Estimates, from a fitted model

compound | ML-estimated C11 [gigapascals]
Zr0.5Ti0.5Ga1.97 = 194
potassium calcium bromide = 39.3
HoRh₄Au = 264
Ru₂.₉₈In₀.₇Zn₀.₃ = 316
CoAu (Fm-3m) = 203
copper fluorosilicate = 64
Hf₀.₆Zr₀.₄SiO₄ = 441
SmMg₃.₈₆Cu₁.₁₄ = 77
TeF6 = 15.1
AlFeNi₂ (Fm-3m) = 168
Rh₀.₉Y₀.₁ = 338
Ca₀.₉₅Ir₀.₀₅C₂ = 96
Al₂₃In₂₃Ni₅₄ (Fm-3m) = 180
FeCoMo = 312
cobalt(II) telluride = 144
In1.85La0.15O3 = 257
barium cuprate (R-3m) = 129
Ce₀.₆La₀.₄ = 31.0
TbSbO₄ = 276
LiTi₂O₆ = 200
K₆Sn₃SeBr₂₄ = 17.7
KLiSeO₄ (P6₃) = 53
PIr = 373
Ni0.9Pd0.1 = 256